Estimated by a model fitted to DFT

ML-predicted r²SCAN+rVV10 predicts that a film of In(101) (I4/mmm) on Ni2In3(0001) (P-3m1) has an ideal work of separation of 1.6 J/m².

ML-predicted r²SCAN+rVV10 predicts that a film of MnGa(001) (P4/mmm) on CoSi(100) (P213) has an ideal work of separation of 3.62 J/m².

ML-predicted r²SCAN+rVV10 gives a film of Mo3Ga(100) (Pm-3n) on TbZn(110) (Pm-3m) an ideal work of separation of 3.39 J/m².

ML-predicted r²SCAN+rVV10 predicts that a film of TbAs(100) (Fm-3m) on CaCd2As2(10-11) (P-3m1) (remark: this method failed a lab check: work of separation) has an ideal work of separation of 0.78 J/m².

ML-predicted r²SCAN+rVV10 predicts that a film of TiSe(10-10) (P63/mmc) on ThN(100) (Fm-3m) has an ideal work of separation of 1.19 J/m².

ML-predicted r²SCAN+rVV10 predicts that P63/mcm Y5Ge3(10-10) on P42/ncm AuI(001) (remark: this method failed a lab check: work of separation) has an ideal work of separation of 1.83 J/m².

ML-predicted r²SCAN+rVV10 gives a film of NiGe(001) (Pnma) on CdS(11-20) (P63mc) (remark: this method failed a lab check: work of separation) an ideal work of separation of 0.79 J/m².

ML-predicted r²SCAN+rVV10 gives a film of NbIr3(100) (Pm-3m) on CoCr2O4(100) (Fd-3m) (remark: this method failed a lab check: work of separation) an ideal work of separation of 3.16 J/m².

ML-predicted r²SCAN+rVV10 gives P-31c Ti3O(10-10) on Pm-3m MgAu(110) an ideal work of separation of 2.51 J/m².

ML-predicted r²SCAN+rVV10 predicts that a film of Fe2B(001) (I4/mcm) on PdGa(100) (P213) has an ideal work of separation of 3.22 J/m².

ML-predicted r²SCAN+rVV10 predicts that a film of MgTi2O5(001) (Cmcm) on Ca3PN(100) (Pm-3m) has an ideal work of separation of 1.94 J/m².

ML-predicted r²SCAN+rVV10 gives a film of NbP(001) (I41md) on CuS(0001) (P63/mmc) an ideal work of separation of 3.48 J/m².

ML-predicted r²SCAN+rVV10 gives a film of Cu3TaS4(100) (P-43m) on CaTiO3(010) (Pnma) an ideal work of separation of 1.07 J/m².

ML-predicted r²SCAN+rVV10 predicts that a film of Lu(0001) (P63/mmc) on Rb2TeCl6(100) (Fm-3m) (remark: this method failed a lab check: work of separation) has an ideal work of separation of 0.89 J/m².

ML-predicted r²SCAN+rVV10 predicts that a film of Ta3B2(110) (P4/mbm) on ZnTiO3(0001) (R-3) (remark: this method failed a lab check: work of separation) has an ideal work of separation of 2.31 J/m².

ML-predicted r²SCAN+rVV10 predicts that a film of Ti3Al(10-10) (P63/mmc) on MgPd(111) (Pm-3m) has an ideal work of separation of 3.3 J/m².

ML-predicted r²SCAN+rVV10 gives a film of LaMg3(100) (Fm-3m) on Cs(100) (Im-3m) an ideal work of separation of 0.46 J/m².

ML-predicted r²SCAN+rVV10 predicts that a film of NaScO2(0001) (R-3m) on K2Se(110) (Fm-3m) has an ideal work of separation of 0.79 J/m².

ML-predicted r²SCAN+rVV10 predicts that a film of Sr2Ru3O10(100) (C2/m) on LaMg(111) (Pm-3m) has an ideal work of separation of 4.2 J/m².

ML-predicted r²SCAN+rVV10 gives a film of Mo(110) (Im-3m) on Na2Se(111) (Fm-3m) (remark: this method failed a lab check: work of separation) an ideal work of separation of 0.63 J/m².

ML-predicted r²SCAN+rVV10 gives Pm-3m ScPd3(111) on P-6m2 GaSe(0001) (remark: this method failed a lab check: work of separation) an ideal work of separation of 0.99 J/m².

ML-predicted r²SCAN+rVV10 predicts that a film of ThNiSn(110) (F-43m) on LaGaO3(100) (Pnma) has an ideal work of separation of 1.82 J/m².

ML-predicted r²SCAN+rVV10 gives a film of NbSi2(0001) (P6222) on Cs2O(0001) (R-3m) (remark: this method failed a lab check: work of separation) an ideal work of separation of 0.51 J/m².

ML-predicted r²SCAN+rVV10 predicts that P-3m1 Ti2O(10-10) on Pm-3m TmAu(111) has an ideal work of separation of 3.19 J/m².

ML-predicted r²SCAN+rVV10 predicts that a film of Ti3B4(001) (Immm) on LuPO4(110) (I41/amd) (remark: this method failed a lab check: work of separation) has an ideal work of separation of 1.39 J/m².

ML-predicted r²SCAN+rVV10 predicts that a film of TiAl(101) (P4/mmm) on ScPt3(111) (Pm-3m) has an ideal work of separation of 4.8 J/m².

ML-predicted r²SCAN+rVV10 gives a film of SrAgP(10-10) (P63/mmc) on GeO2(100) (P42/mnm) an ideal work of separation of 0.68 J/m².

ML-predicted r²SCAN+rVV10 predicts that a film of Nb(110) (Im-3m) on KMgF3(110) (Pm-3m) (remark: this method failed a lab check: work of separation) has an ideal work of separation of 0.73 J/m².

ML-predicted r²SCAN+rVV10 predicts that a film of ZrPtGe(001) (Pnma) on SnO2(110) (P42/mnm) (remark: this method failed a lab check: work of separation) has an ideal work of separation of 2.04 J/m².

ML-predicted r²SCAN+rVV10 gives a film of Li(100) (Im-3m) on Tm(0001) (P63/mmc) an ideal work of separation of 1.46 J/m².

ML-predicted r²SCAN+rVV10 gives a film of BaTiO3(11-20) (R3m) on MoO3(100) (Pnma) an ideal work of separation of 0.37 J/m².

ML-predicted r²SCAN+rVV10 predicts that a film of Mg(10-11) (P63/mmc) on La(100) (Fm-3m) has an ideal work of separation of 1.52 J/m².